Predictions of a model fitted to DFT for possibly hypothetical materials (not simulated directly).

Task: estimate the ML-r²SCAN, quasi-harmonic to first order result for olivine-type HoNaGeO4.
Answer: αV/3 at 300 K (r2SCAN) 9 ppm/K

Q: What does ML-r²SCAN, quasi-harmonic to first order give for Co4Fe8Ga3Ti (No. 140)?
A: The αV/3 at 300 K (r2SCAN) is 12 ppm/K.

Task: estimate the ML-r²SCAN, quasi-harmonic to first order result for Ta2BeAl2MoO10 (C2/c).
Answer: αV/3 at 300 K (r2SCAN) 4 ppm/K

Task: estimate the ML-r²SCAN, quasi-harmonic to first order result for Sn4Au3La3 (No. 220).
Answer: αV/3 at 300 K (r2SCAN) 15 ppm/K

Q: What does ML-r2SCAN give for Y2Ca4O9 (No. 165)?
A: The mean linear CTE at 300 K is 9 ppm/K.

Q: What does ML-r²SCAN+rVV10, quasi-harmonic to first order give for SnGa4S7 (No. 31)?
A: The αV/3 at 300 K (r2SCAN) is 10 ppm/K.

Q: What does ML-r²SCAN, quasi-harmonic to first order give for ZnBe2Rh5Hf2 (No. 127)?
A: The αV/3 at 300 K (r2SCAN) is 9 ppm/K.

Q: What does ML-r²SCAN, quasi-harmonic to first order give for CH3O3 (P21/c)?
A: The αV/3 at 300 K (r2SCAN) is 21 ppm/K.

Q: What does ML-r²SCAN, quasi-harmonic to first order give for Sr3Na4Ge2N6 (No. 12)?
A: The αV/3 at 300 K (r2SCAN) is 15 ppm/K.

Q: What does ML-r²SCAN, quasi-harmonic to first order give for PtCrSi (No. 62)?
A: The αV/3 at 300 K (r2SCAN) is 10 ppm/K.

Q: What does ML-r²SCAN, quasi-harmonic to first order give for Mo2Ti2ScC4 (No. 115)?
A: The αV/3 at 300 K (r2SCAN) is 6 ppm/K.

Task: estimate the ML-r²SCAN, quasi-harmonic to first order result for NbCu2TlS4 (No. 186).
Answer: αV/3 at 300 K (r2SCAN) 19 ppm/K